Y(OH)S [Cmcm] was studied in ML-r²SCAN and HSE06, where its electronic permittivity equals 4.43. Within ML-HSE06 + spin-orbit coupling, Al0.8125In0.1875As/Sn0.03125Ge0.96875 grown on Si(001) (remark: this method failed a lab check) is found to have a hole barrier from the first layer into the second of -1.08 eV. Pbcn CaNb2O6(010) on P-43m Cu3NbS4(110) was studied in ML-r²SCAN+rVV10 with HSE06 band edges, where its valence offset (film less substrate) equals -2.99 eV. Within ML-DFT-HSE06, Be3MgGe4S8Cl8 [Cc, monoclinic] is found to have a predicted band gap of 3.75 eV. Within ML-DFT-r2SCAN, Pt3Y [Pm-3m, cubic] is found to have a resistivity at 300 K of 13.0 μΩ cm. Within ML-r²SCAN+rVV10 with HSE06 band edges, a film of LiTa3O8 (110) on Sb2Se3 (100) is found to have a valence offset (film less substrate) of -3.24 eV. VTa8Ti7C16 [P-1, triclinic] was studied in ML-DFT-r2SCAN, where its bulk modulus equals 304 GPa. Within ML-r²SCAN+rVV10, CdZnPBr [Pna21] is found to have a mean lattice thermal conductivity with one isotope of each element at 300 K by the Boltzmann equation in r2SCAN of 0.70 W/(m K). Within ML-r²SCAN and r²SCAN+rVV10, HgTbRbTe3 [Cm, monoclinic] is found to have a static dielectric constant of 14.2. the VS2/1L-WSe2 junction was studied in ML-r²SCAN+rVV10, where its unrelaxed work of separation equals 0.35 J/m². Within ML-DFT-r2SCAN, a-FeSiB (atomic ratio Fe:Si:B = 60:17:23) (remark: a learned potential made the glass) is found to have a density of 6.63 g/cm³. Within ML-r²SCAN with HSE06's shift, a-Si–B–O–N (30.1 at.% Si, 9.5 at.% B, 32.6 at.% O and 27.8 at.% N) (remark: a learned potential made the glass; this method failed a lab check) is found to have a predicted Tauc gap of 5.13 eV. SnAg2SiTe4 [Pmn2_1, orthorhombic] was studied in ML-DFT-HSE06, where its predicted band gap equals 1.24 eV. Within ML-r²SCAN+D3, amorphous As34S35Te31 (remark: a learned potential made the glass) is found to have a predicted gap without tail states of 1.36 eV. Within ML-r²SCAN, quasi-harmonic to first order, boric oxide [C2/m, monoclinic] is found to have a mean linear thermal expansion at 300 K by r2SCAN of 8.0 10⁻⁶/K. TiLaSb3 [Pbcm, orthorhombic] was studied in ML-r²SCAN+rVV10, where its bulk modulus equals 73 GPa.